# ML estimates for possibly hypothetical materials

Sn3As2Bi6 in P-3 / ML-r2SCAN+rVV10 / CIE L* 84.5